{"compound": "Sr2IrZn", "space_group": "P21/m", "method": "ML-DFT-r2SCAN", "reflectance (633 nm) [%]": 47.6}